Machine-learning estimates, not calculations

1. Ia-3 Gd2O3(110) on Pm-3m Sr3BiN(110): estimated r2SCAN+rVV10 interfacial work of separation 1.48 J/m²
2. Sb(0001) on Mo2N(100) (anti-anatase structure): estimated r2SCAN+rVV10 (remark: this method has passed no lab check, and failed one on pairs that react) interfacial work of separation 1.46 J/m²
3. Pt2Si(112) [I4/mmm]/PrOCl(001) [P4/nmm] interface: estimated r2SCAN+rVV10 (remark: this method failed a lab check: work of separation) interfacial work of separation 0.45 J/m²
4. LaScO3(001)/Ni(001) interface: estimated r2SCAN+rVV10 (remark: this method failed a lab check: a work of adhesion's change between two substrates) interfacial work of separation 1.84 J/m²
5. Mo(111) [Im-3m]/C(0001) [P63/mmc] interface: estimated r2SCAN+rVV10 interfacial work of separation 0.98 J/m²
6. F-43m ScPdSb(110) on Fd-3m Si(110): estimated r2SCAN+rVV10 interfacial work of separation 2.14 J/m²
7. Ta2N(11-2-1) [P-31m]/SrMg2N2(10-11) [P-3m1] interface: estimated r2SCAN+rVV10 (remark: this method failed a lab check: work of separation) interfacial work of separation 1.73 J/m²
8. NiSi2(110) [Fm-3m]/Nb(110) [Im-3m] interface: estimated r2SCAN+rVV10 interfacial work of separation 3.99 J/m²
9. P-6m2 TaN(10-10) on Cmce Ga(111): estimated r2SCAN+rVV10 interfacial work of separation 1.49 J/m²
10. CoAl(110) [Pm-3m]/SrRuO3(010) [Pnma] interface: estimated r2SCAN+rVV10 interfacial work of separation 2.98 J/m²
11. Immm Nb3B4(101) on Pm-3m NiAl(110): estimated r2SCAN+rVV10 interfacial work of separation 3.55 J/m²
12. Cr3Si(100) [Pm-3n]/LaPd3(110) [Pm-3m] interface: estimated r2SCAN+rVV10 interfacial work of separation 3.51 J/m²
13. LaPb3(110) [Pm-3m]/Nb4O5(100) [P42/nmc] interface: estimated r2SCAN+rVV10 interfacial work of separation 2.72 J/m²
14. CaZnF4(112) [I41/a]/SbI3(0001) [R-3] interface: estimated r2SCAN+rVV10 interfacial work of separation 0.26 J/m²
15. Sr2Ta2O7(010) [Cmcm]/Cu3TaTe4(100) [P-43m] interface: estimated r2SCAN+rVV10 interfacial work of separation 0.54 J/m²
16. Tc(10-10) [P63/mmc]/Mo2B(001) [I4/mcm] interface: estimated r2SCAN+rVV10 interfacial work of separation 5.5 J/m²
17. Co2FeAl(111) [Fm-3m]/BeTe(111)B [F-43m] interface: estimated r2SCAN+rVV10 (remark: this method failed a lab check: work of separation) interfacial work of separation 2.02 J/m²
18. I41md NbP(101) on Fm-3m Cu(100): estimated r2SCAN+rVV10 interfacial work of separation 3.07 J/m²
19. V2GaC(10-10) [P63/mmc]/LiZn(100) [Fd-3m] interface: estimated r2SCAN+rVV10 interfacial work of separation 1.72 J/m²
20. MoP(10-10) [P-6m2]/CuAu3(110) [Pm-3m] interface: estimated r2SCAN+rVV10 interfacial work of separation 2.21 J/m²
21. Ag3Sn(100) [Pmmn]/Ru5Si3(010) [Pbam] interface: estimated r2SCAN+rVV10 interfacial work of separation 2.52 J/m²
22. Ti(0001) [P63/mmc]/Na(100) [Im-3m] interface: estimated r2SCAN+rVV10 interfacial work of separation 1.18 J/m²
23. CaS(100) [Fm-3m]/Cu2CdGeTe4(001) [I-42m] interface: estimated r2SCAN+rVV10 interfacial work of separation 0.5 J/m²
24. Pnma Nb2C(100) on P4/mmm Ba2Nb5O9(001): estimated r2SCAN+rVV10 interfacial work of separation 2.57 J/m²